Estimated by a model fitted to DFT

[ML-predicted DFT-HSE06] ordered Hf0.5Zr0.5O2 in Pc, F(O)–K(Hf) complex, ordered alloy (remark: shallow levels aren't counted): (+/2+) level relative to the valence band maximum = 0.81 eV
[ML-predicted DFT-HSE06] monoclinic HfO2 in P2_1/c, Mg(Hf)–Ni(i) complex (remark: shallow levels aren't counted): (0/+) level relative to the valence band maximum = 1.79 eV
[surrogate DFT-HSE06] 4H-SiC in P63mc, Te on Si's site next to Ti on Si's site (remark: shallow levels aren't counted): (-/0) level relative to the valence band maximum = 2.91 eV
[estimated DFT-HSE06] low quartz (SiO2), K(i)–Na(i) complex (remark: shallow levels aren't counted): (0/2+) level relative to the valence band maximum = 5.13 eV
[ML-predicted DFT-HSE06] AlN, Mn(Al)–Ti(Al) complex (remark: shallow levels aren't counted): (-/0) level relative to the valence band maximum = 4.03 eV
[ML-predicted DFT-HSE06] Si, Mn(i)–Mn(i) complex (remark: shallow levels aren't counted): (0/+) level relative to the valence band maximum = 0.87 eV
[surrogate DFT-HSE06] wurtzite GaN in P63mc, Mn on Ga's site next to Mn on Ga's site (remark: shallow levels aren't counted): (+/2+) level relative to the valence band maximum = 0.47 eV
[estimated DFT-HSE06] wurtzite BeO in P63mc, B on Be's site next to Zn on Be's site (remark: shallow levels aren't counted): (4-/3-) level relative to the valence band maximum = 8.98 eV